# Properties predicted by machine learning for real and hypothetical materials (not first-principles results)

1. Ti$_2$Nb$_7$MoTe$_{12}$S$_4$ (P$\bar{6}$m2): ML-r2SCAN formation energy per atom -0.77 eV/atom
2. Mg$_2$CuAl$_8$ (P4/mmm): ML-r2SCAN formation energy per atom 0.00 eV/atom